Machine-learning estimates, not calculations

ML-r²SCAN+rVV10 predicts that R-3m Sr2NI (0001)/P-421m BaS3 (101) has a work of interfacial separation of 0.3 J/m^2.
ML-r²SCAN+rVV10 predicts that Fm-3m Cu (111)/R-3c TeO3 (0001) (remark: this method failed a lab check: work of separation) has a work of interfacial separation of 2.9 J/m^2.
ML-r²SCAN+rVV10 gives P63/mmc PdTe (10-10)/P-421m BaS3 (100) (remark: this method failed a lab check: work of separation) a work of interfacial separation of 0.4 J/m^2.
ML-r²SCAN+rVV10 predicts that P4/mmm CuAu(101) on Fm-3m Cu(100) has a work of interfacial separation of 2.9 J/m^2.